Machine-learning estimates, not calculations

We ran ML-estimated HSE06 on silicon-site magnesium paired with antisite silicon on the carbon sublattice in 4H-silicon carbide and found that its binding energy (positive if they attract) (Fermi level at the conduction band's bottom) is -0.3 eV.

When lanthanum-site aluminum paired with oxygen-site phosphorus in A-lanthana is calculated with ML-predicted HSE06 (remark: shallow levels aren't counted), the transition level above valence band (+1/-1) is 2.81 eV.

We ran surrogate HSE06 on gallium-site beryllium paired with an oxygen self-interstitial in monoclinic gallium(III) oxide and found that its binding energy (positive if they attract) (Be_Ga(+1) + O_i(+1) → Be_Ga–O_i(+2)) is 1.12 eV.

When gallium-site tungsten paired with a gallium vacancy in wurtzite gallium nitride in P63mc is calculated with ML-HSE06, the binding energy (positive if they attract) (W_Ga(+1) + v_Ga(-2) → W_Ga–v_Ga(-1)) is 2.87 eV.

We ran ML-HSE06 on oxygen-site nitrogen paired with gallium-site titanium in monoclinic InGaZnO4 (IGZO) in P2/m (compositionally ordered alloy) and found that its binding energy (positive if they attract) (N_O(+4) + Ti_Ga(+1) → N_O–Ti_Ga(+5)) is -1.8 eV.

When antisite oxygen on the silicon sublattice paired with an oxygen self-interstitial in alpha-quartz silica in P3221 is calculated with ML-HSE06, the binding energy (positive if they attract) (O_Si(0) + O_i(0) → O_Si–O_i(0)) is 3.74 eV.

We ran ML-estimated HSE06 on aluminum-site calcium paired with nitrogen-site iodine in 2H-aluminum nitride and found that its binding energy (positive if they attract) (Ca_Al(-1) + I_N(0) → Ca_Al–I_N(-1)) is 0.51 eV.

We ran ML-predicted HSE06 on S on O's site next to Sn on In's site in bixbyite In2O3 in Ia-3 (remark: shallow levels aren't counted) and found that its transition level above valence band (+7/+5) is 0.49 eV.

When P migration by the interstitial mechanism in Si2N2O in Cmc21 (orthorhombic, charge 0) is calculated with ML-predicted HSE06, the migration barrier is 1.01 eV.

When zinc-site sodium paired with zinc-site antimony in wurtzite zinc oxide in P63mc is calculated with ML-predicted HSE06, the binding energy (positive if they attract) (Na_Zn(-1) + Sb_Zn(+1) → Na_Zn–Sb_Zn(0)) is 0.59 eV.

When germanium-site phosphorus paired with germanium-site zinc in alpha-quartz germania in P3121 is calculated with ML-estimated HSE06, the binding energy (positive if they attract) (P_Ge(+1) + Zn_Ge(-2) → P_Ge–Zn_Ge(-1)) is 1.82 eV.

We ran ML-estimated HSE06 on N on Ge's site next to interstitial Fe in diamond-cubic Ge in Fd-3m and found that its binding energy (positive if they attract) (between neutral defects) is 1.5 eV.